Surrogate-model predictions

According to ML-estimated r²SCAN+rVV10, HfMo2(110)/t-ZrO2(100) (remark: this method failed a lab check: work of separation) has a work of separation of 2.8 J/m².
At the ML-estimated r²SCAN+rVV10 level, TaNi2(001)/Sb2Te(0001) shows a work of separation of 1.94 J/m².
According to ML-estimated r²SCAN+rVV10, CoAsS(010)/Sb2Se3(100) has a work of separation of 0.46 J/m².
At the ML-estimated r²SCAN+rVV10 level, tetragonal YSi2(001)/YIr2(110) shows a work of separation of 4.32 J/m².
According to ML-estimated r²SCAN+rVV10, PrN(100)/InAs(110) has a work of separation of 0.64 J/m².
According to ML-estimated r²SCAN+rVV10, C2/c SnNb2O6(100) on Fm-3m PrN(100) has a work of separation of 0.75 J/m².
At the ML-estimated r²SCAN+rVV10 level, TbHg(100)/CoSi2(110) shows a work of separation of 3.44 J/m².
According to ML-estimated r²SCAN+rVV10, the V(110)–diamond-type C(110) interface (remark: this method failed its lab check) has a work of separation of 7.2 J/m².
At the ML-estimated r²SCAN+rVV10 level, CaHI(001)/LaSeF(10-10) shows a work of separation of 0.44 J/m².
At the ML-estimated r²SCAN+rVV10 level, Pm-3m NdCd(100) on Pnma PtGe(001) shows a work of separation of 3.22 J/m².
According to ML-estimated r²SCAN+rVV10, Ba2CaWO6(110)/PtAs2(100) has a work of separation of 1.27 J/m².
At the ML-estimated r²SCAN+rVV10 level, Ni3Se2(01-12)/RbO(001) (remark: this method failed a lab check: work of separation) shows a work of separation of 0.62 J/m².
At the ML-estimated r²SCAN+rVV10 level, Pt6Si5(001)/NbPd3(101) shows a work of separation of 4.3 J/m².
According to ML-estimated r²SCAN+rVV10, Rb2ZnCl4(010)/KBr(110) has a work of separation of 0.28 J/m².
According to ML-estimated r²SCAN+rVV10, TaRu(101)/hexagonal NbN(10-12) has a work of separation of 4.28 J/m².
At the ML-estimated r²SCAN+rVV10 level, SrF2(111)/BAs(111)B shows a work of separation of 0.33 J/m².
At the ML-estimated r²SCAN+rVV10 level, ZnSb2O6(100)/Ca4Sb2O(001) shows a work of separation of 1.3 J/m².
According to ML-estimated r²SCAN+rVV10, Nb5Si3(101)/HfIr3(111) has a work of separation of 4.9 J/m².
According to ML-estimated r²SCAN+rVV10, Ti(0001)/Co2Si(100) has a work of separation of 6.04 J/m².
At the ML-estimated r²SCAN+rVV10 level, ZrGe(001)/Ta5Si3(110) shows a work of separation of 3.84 J/m².
According to ML-estimated r²SCAN+rVV10, Ru4Si3(001)/InSe(0001) [P6_3/mmc] (remark: this method failed a lab check: work of separation) has a work of separation of 0.76 J/m².
According to ML-estimated r²SCAN+rVV10, Sb2Te(0001)/MgCl2(0001) (remark: this method failed a lab check: work of separation) has a work of separation of 0.18 J/m².
According to ML-estimated r²SCAN+rVV10, Ti2N(210)/ScS(100) has a work of separation of 1.79 J/m².
According to ML-estimated r²SCAN+rVV10, NiGe(001)/LaMg(100) has a work of separation of 2.9 J/m².
At the ML-estimated r²SCAN+rVV10 level, cubic CdSe(110)/rhombohedral Ga2O3(0001) shows a work of separation of 0.71 J/m².
At the ML-estimated r²SCAN+rVV10 level, Li(110)/Ni3Ge(111) shows a work of separation of 2.19 J/m².
At the ML-estimated r²SCAN+rVV10 level, Cr(100)/Zr2Ni(101) shows a work of separation of 2.98 J/m².
At the ML-estimated r²SCAN+rVV10 level, F-43m AlP(100) on Fm-3m LiCl(100) shows a work of separation of 0.47 J/m².
At the ML-estimated r²SCAN+rVV10 level, ScSi(010)/tetragonal YSi2(103) shows a work of separation of 1.81 J/m².
According to ML-estimated r²SCAN+rVV10, Ru5Si3(100)/Mg2NF(100) (remark: this method failed a lab check: work of separation) has a work of separation of 2.29 J/m².
According to ML-estimated r²SCAN+rVV10, the Ca(111)–V2C(110) interface (remark: this method has passed no lab check, and failed one on pairs that react) has a work of separation of 2.27 J/m².
At the ML-estimated r²SCAN+rVV10 level, NaN3(01-12)/t-HfO2(001) shows a work of separation of 0.74 J/m².